Learned estimates of DFT results for possibly hypothetical materials

## Cd4Te3S [Pmn21], interstitial Na
an ML model of the study of a defect (r2SCAN, against HSE06's band edges) results
remark: further charges may be stable
formation energy of the defect with the Fermi level at mid-gap, under growth conditions that favour it: 0.10 eV